Surrogate-model predictions

{"formula": "KTbS₂(0001) [R3̄m] on top of indium monoselenide (0001) [P6₃/mmc]", "xc": "surrogate r2SCAN+rVV10", "interfacial work of separation [J m⁻²]": 0.23}
{"formula": "trititanium aluminide (0001) [P6₃/mmc] on top of AlTi₄N₃(0001) [P6₃/mmc]", "xc": "surrogate r2SCAN+rVV10", "interfacial work of separation [J m⁻²]": 4.88}
{"formula": "tin(101) [I4₁/amd] on top of cobalt(100) [Fm3̄m]", "xc": "surrogate r2SCAN+rVV10", "interfacial work of separation [J m⁻²]": 2.92}
{"formula": "trimolybdenum silicide (111) [Pm3̄n] on top of dihafnium sulfide (0001) [P6₃/mmc]", "xc": "surrogate r2SCAN+rVV10", "interfacial work of separation [J m⁻²]": 4.78}
{"formula": "titanium disilicide (111) [Fddd] on top of SrNiF₆(112̄0) [R3̄m]", "xc": "surrogate r2SCAN+rVV10", "remark": "this method failed a lab check: work of separation", "interfacial work of separation [J m⁻²]": 2.32}
{"formula": "Im-3m Li(100) on P6/mmm LaZn5(11-21)", "xc": "surrogate r2SCAN+rVV10", "interfacial work of separation [J m⁻²]": 1.65}
{"formula": "CaCd₂P₂(0001) [P3̄m1] on top of zinc diphosphide (001) [P4₃2₁2]", "xc": "surrogate r2SCAN+rVV10", "interfacial work of separation [J m⁻²]": 0.71}
{"formula": "titanium nitride (100) [Fm3̄m] on top of Co₂FeAl(100) [Fm3̄m]", "xc": "surrogate r2SCAN+rVV10", "interfacial work of separation [J m⁻²]": 2.71}
{"formula": "silver(100) [Fm3̄m] on top of ruthenium(0001) [P6₃/mmc]", "xc": "surrogate r2SCAN+rVV10", "interfacial work of separation [J m⁻²]": 2.92}
{"formula": "beryllium(0001) on a B-terminated aluminium diboride-type magnesium diboride (0001) substrate", "xc": "surrogate r2SCAN+rVV10", "remark": "this method has passed no lab check, and failed one on pairs that react", "interfacial work of separation [J m⁻²]": 4.32}
{"formula": "cobalt monosilicide (100) [P2₁3] on top of zinc telluride (100) [F4̄3m]", "xc": "surrogate r2SCAN+rVV10", "remark": "this method failed a lab check: work of separation", "interfacial work of separation [J m⁻²]": 1.34}
{"formula": "CuPN₂(101) [I4̄2d] on top of manganese dioxide (100) [P4₂/mnm]", "xc": "surrogate r2SCAN+rVV10", "interfacial work of separation [J m⁻²]": 1.6}
{"formula": "NdHg(111) [Pm3̄m] on top of lead(II) oxide (100) [Pbcm]", "xc": "surrogate r2SCAN+rVV10", "remark": "this method failed a lab check: work of separation", "interfacial work of separation [J m⁻²]": 0.89}
{"formula": "Pt₅Se₄(001) [P2₁/c] on top of silver sulfate (011) [Fddd]", "xc": "surrogate r2SCAN+rVV10", "remark": "this method failed a lab check: work of separation", "interfacial work of separation [J m⁻²]": 0.73}
{"formula": "platinum(II) sulfide (101) [P4₂/mmc] on top of silver metagermanate (001) [P2₁2₁2₁]", "xc": "surrogate r2SCAN+rVV10", "interfacial work of separation [J m⁻²]": 1.5}
{"formula": "TaIr₃(100) [Pm3̄m] on top of Co₂FeAl(110) [Fm3̄m]", "xc": "surrogate r2SCAN+rVV10", "interfacial work of separation [J m⁻²]": 5.34}